According to ML-HSE06, Cu at the Sm position in CsSm(CO3)2 [No. 15] (remark: further charges may be stable; 4f levels left out) has a transition level above valence band (0/-1) of 1.43 eV.
According to ML-r²SCAN+rVV10 with HSE06 band edges, V(Cl) in HfNCl [P4/nmm] (remark: further charges may be stable) has a transition level above valence band (0/-1) of 3.34 eV.
At the ML-r²SCAN with HSE06 band edges level, Si(P) in ordered In0.75Ga0.25P [P-43m] (remark: further charges may be stable) shows a transition level above valence band (0/-1) of 0.16 eV.
At the ML-r²SCAN with HSE06 band edges level, interstitial Si in SiS2 [I-42d] (remark: further charges may be stable) shows a transition level above valence band (0/-1) of 2.89 eV.
At the ML-DD-RSH-CAM level, Al on Sn's site in SnSeS [P3m1] (remark: further charges may be stable) shows a transition level above valence band (0/-1) of 0.68 eV.
According to ML-HSE06, Hf on Be's site in BeSiAsP [Cc] (remark: further charges may be stable) has a transition level above valence band (0/-1) of 1.89 eV.
At the ML-DD-RSH-CAM level, V(O) in Cu3In2P4O16 [P2_1/c] (remark: further charges may be stable) shows a transition level above valence band (0/-1) of 5.54 eV.
At the ML-PBE0 level, C on O's site in Tl2UTe2O8 [P-1] (remark: further charges may be stable) shows a transition level above valence band (0/-1) of 2.32 eV.
According to ML-r²SCAN+rVV10 with HSE06 band edges, N(Se) in In3CuAs2Se2 [P-4m2] (remark: further charges may be stable) has a transition level above valence band (0/-1) of 0.08 eV.
According to ML-r²SCAN with HSE06 band edges, C(i) in GeC [P3m1] (remark: further charges may be stable) has a transition level above valence band (0/-1) of 2.04 eV.
At the ML-r²SCAN+rVV10 with HSE06 band edges level, Cu(Nb) in Cu3NbSc2BaSe8 [P-1] (remark: further charges may be stable) shows a transition level above valence band (0/-1) of 0.25 eV.
According to ML-HSE06, F on O's site in CdZnO2 [Pna21] (remark: further charges may be stable) has a transition level above valence band (0/-1) of 2.13 eV.
According to ML-HSE06, Li(Mg) in MgBi2Se4 [R-3m] (remark: further charges may be stable) has a transition level above valence band (0/-1) of 0.00 eV.
At the ML-DD-RSH-CAM level, Ir vacancy in ZnIr2S5 [P21/m] (remark: further charges may be stable) shows a transition level above valence band (0/-1) of 0.61 eV.
At the ML-HSE06 level, Cr on Ta's site in Sr2GaTaO6 [I4/m] (remark: further charges may be stable) shows a transition level above valence band (0/-1) of 1.36 eV.
At the ML-DD-RSH-CAM level, N(S) in AlCuTeS [Cc] (remark: further charges may be stable) shows a transition level above valence band (0/-1) of 0.49 eV.